These calculated values have been blurred a little, so none is exact.

Approximate r2SCAN+rVV10 unrelaxed work of separation for the NbC(100)–monolayer PdS2 interface: 0.75 J/m².
For a system consisting of the Hf(0001)–monolayer PtSe2 interface, the approximate r2SCAN+rVV10 unrelaxed work of separation is 2.15 J/m².
Approximate r²SCAN unrelaxed work of separation for largely disordered HfPt on amorphous HfO2 with 2 O/nm² between them (remark: a learned potential made the glass): about 4.5 J/m².
Here the unrelaxed work of separation for monolayer arsenene on Co(0001) is given by approximate r2SCAN+rVV10 as 1.34 J/m².
Approximate r²SCAN unrelaxed work of separation for crystalline Mo3Ru on top of a-Al2O3, with 7 interfacial O atoms per nm² (remark: a learned potential made the glass): about 2.7 J/m².
The approximate r²SCAN data give the unrelaxed work of separation for BeZr on top of a-HfO2 (remark: a learned potential made the glass) as about 3.92 J/m².
Here the unrelaxed work of separation for crystalline TaZr on top of a-HfO2, with 7 interfacial O atoms per nm² (remark: a learned potential made the glass) is given by approximate r²SCAN as about 3.0 J/m².
This section concerns the TaN(100)–monolayer PtTe2 interface (remark: the sheet didn't stay whole), whose unrelaxed work of separation in approximate r2SCAN+rVV10 is 2.0 J/m².
Within the approximate r2SCAN+rVV10 approximation, the unrelaxed work of separation for the Zn(10-10)–monolayer MoSe2 interface takes the value 0.01 J/m².
According to approximate r2SCAN+rVV10, the unrelaxed work of separation for the Ti3C2Cl2–monolayer PtTe2 interface equals about 0.63 J/m².
Within the approximate r2SCAN+rVV10 approximation, the unrelaxed work of separation for the Ti3C2Cl2–monolayer PbI2 interface takes the value 0.20 J/m².
This section concerns BaCu on amorphous ZrO2 (remark: a learned potential made the glass), whose unrelaxed work of separation in approximate r²SCAN is 2.32 J/m².
The approximate r²SCAN unrelaxed work of separation for Ir3Sr on top of a-ZrO2 (remark: a learned potential made the glass) is about 2.40 J/m².
